Estimates, from a fitted model

For each compound: ML-estimated E_g [eV]; ML-estimated zero-frequency dielectric constant; ML-estimated Debye characteristic temperature [K]; ML-estimated thermal conductivity λ [W/(m K)]
CsLaTe3O8 3.5 17.5 227 1.06
BiOBr0.72I0.28 2.0 40.5 160 0.87
Sr3Te0.8S3.2O11 4.3 10.0 325 1.55
Zn2Tl2O5 2.0 13.7 286 4.66
KCd3.9Zn0.1Ga5Se12 2.2 9.9 198 1.24
CsPb0.38Sn0.62I3 1.3 27.6 115 0.301
Cs2HfCl4Br2 4.7 7.4 139 0.58
Eu(AlS2)2 3.0 8.8 303 1.95
Cs1.95Rb0.05Te5 0.9 14.6 121 0.54
Al0.9Mn0.1N 5.1 9.8 830 18.2
Cs2Sn2Hg3S8 2.6 11.8 147 0.489
Sr3La2Zn4Se3S7 2.6 15.0 275 0.86
BiRuS 0.52 35.2 324 6.0
antimony monoiodide (SbI) 0.9 23.4 125 0.92
Cs7TaAs4 1.2 10.7 106 0.492
Lu0.2Gd0.8VO4 3.7 11.2 397 6.9